Machine-learning estimates (not first-principles results)

Within ML-r²SCANh, Gd7Si8BO28 (C2) is found to have a heat of formation of -3.41 eV/atom.
Within ML-r2SCAN, Ca2Ag2In (Cmmm) is found to have a heat of formation of -0.38 eV/atom.